Estimates only: a machine-learned model predicted what each named method would give, and no value below is a calculation or measurement. Some random noise has been added.

ML-predicted HSE06 puts the defect binding energy (pair and separate parts all uncharged, positive means bound) for a pair of adjacent defects in SiGe, ordered as zinc blende (the real alloy is random) comprising Sc occupying one Si site and one Co atom in an interstitial position at 1.33 eV.
Question: For an overlayer of La(111) on TaC(110) (rock salt structure) with a sheet density of 7.1e14 B atoms per cm² at the buried interface (remark: this method has passed no lab check, and failed one on pairs that react), what is the work of separation (relaxed separated slabs minus the joined interface, per unit area, with the impurity on its preferred side) in ML-predicted r2SCAN+rVV10? Answer: 3.57 J/m2.
Our ML-predicted HSE06 estimate of the pair binding energy (neutral charge states, negative if unbound) for interstitial Au adjacent to Ta on a host lattice site in Ge (Fd-3m) is 2.7 eV.
For the total association energy (energy released when the vacancy and all dopants come together, all species neutral) of a single N2SV defect in Si (Fd-3m), ML-predicted HSE06 yields 7.64 eV.
The short answer is that the ML-predicted r2SCAN+rVV10 work of separation (relaxed separated slabs minus the joined interface, per unit area, with the impurity on its preferred side) for Cu(001) on ZrO2-ended BaZrO3(001) (cubic perovskite structure) with B at 0.15 monolayer coverage trapped beneath the film (remark: this method failed a lab check: a work of adhesion's change between two substrates) is 1.8 J/m².
Modelling substitutional Be on the Si site at the Si(001) face beneath a layer of Sn (remark: an idealized interface) with ML-predicted r2SCAN, one finds that the segregation energy is about -1.5 eV.
With the ML-predicted r2SCAN functional, the best-site segregation energy (interface minus semiconductor interior) for substitutional B placed at the Rh-on-Ge(001) interface (remark: an idealized interface) works out to -0.7 eV.
Estimated pair binding energy (energy of the isolated neutral defects minus that of the neutral pair) for the nearest-neighbour configuration of Si at a site normally held by Te and substitutional P on the Te site in ZnTe (F-43m) (ML-predicted HSE06): -0.01 eV.
What does ML-predicted HSE06 give for the pair binding energy (neutral charge states, negative if unbound) of a defect pair in SiGe, ordered as zinc blende (the real alloy is random) with the Ni_Ge substitutional defect next to Ta occupying one Ge site? 1.6 eV.
For an interstitial Na atom adjacent to one C atom in an interstitial position in GaN (P63mc), the ML-predicted HSE06 binding energy (energy released when two neutral defects form a neutral pair) is 2.5 eV.
